Machine-learning estimates, not calculations

When Nb on the Hf sublattice paired with the F_O substitutional defect at nearest-neighbour distance in monoclinic HfO2 (space group P21/c) is calculated with estimated HSE06 (remark: shallow levels aren't counted), the 0/-2 level, VBM-referenced is 5.67 eV.